Rough figures, taken from calculations and perturbed at random

Task: estimate the approximate DFT-HSE06 result for the Ta_Hf–Va_O center in HfO₄Zr (Pc, monoclinic) (alloy in an ordered configuration).
Answer: charge-state transition level (-1/-2) under the CBM 1.33 eV